Machine-learning estimates (not simulated directly).

[ML-r²SCAN+rVV10] monoclinic Na₃Cd₂CaBr₉ [C2/m, no. 12]: energy spacing of the two uppermost valence bands = 0.00 eV
[ML-r²SCAN+rVV10] Li2BiSbSe4 [R-3m]: energy spacing of the two uppermost valence bands = 0.94 eV
[ML-r²SCAN+rVV10] rhombohedral K₆OBr₄ [R3̄c, no. 167]: energy spacing of the two uppermost valence bands = 0.00 eV
[ML-r2SCAN meta-GGA] orthorhombic CsCdAlS₃ [Cmcm, no. 63]: energy spacing of the two uppermost valence bands = 0.02 eV
[ML-r²SCAN+rVV10] triclinic C₁₄H₁₄ClN₃S [P1̄, no. 2]: energy spacing of the two uppermost valence bands = 0.03 eV
[ML-r2SCAN meta-GGA] orthorhombic Hg₃B₂Pb₄NF₁₇ [P2₁2₁2₁, no. 19]: energy spacing of the two uppermost valence bands = 0.00 eV
[ML-r²SCAN+rVV10] triclinic C₆H₁₅Br₃N₃P₃ [P1, no. 1]: energy spacing of the two uppermost valence bands = 0.16 eV
[ML-r²SCAN+rVV10] monoclinic Y₂Ga₄Cu₂Sn₃S₁₃ [P2₁/m, no. 11]: energy spacing of the two uppermost valence bands = 0.01 eV